Estimates, from a fitted model

Columns: ML-estimated fundamental band gap [eV]; ML-estimated Young's modulus [GPa]; ML-estimated thermal conductivity [W/(m K)]; ML-estimated heat of formation [eV/atom]
NaTl(ClO3)4, 5.1, 23.6, 1.1, -0.33
Sr3Sb2Te7, 0.64, 42.1, 0.67, -0.97
LaGa3B4O12, 6.0, 161, 4.1, -2.71
Nb0.05Ta0.95PO, 0.9, 245, 5.3, -1.79
Nb2In2Bi2PdS12, 1.1, 56, 1.0, -0.69
Na2.96K0.04Bi, 0.17, 28.2, 1.3, -0.46
Pb0.94Sr0.06Se, 0.31, 67, 1.4, -0.58
Rb2MnSb1.2P0.8S6, 2.0, 27.4, 0.80, -0.86
Rb0.7K0.3YS2, 3.9, 70, 2.9, -2.16
Rb3ScO4, 3.2, 41.1, 1.5, -2.06
K2ZnI4 (P31c), 4.3, 13.0, 0.57, -1.32
KTm(SO4)2 (P2_1/m, monoclinic), 7.7, 58, 2.2, -2.36
SrScNaS3, 3.2, 83, 2.4, -2.12
Cd12Si17(B4O29)2, 5.4, 152, 3.0, -2.62
Co(SnP)3, 0.48, 127, 4.2, -0.25
V2PdS6, 0.56, 61, 13, -0.75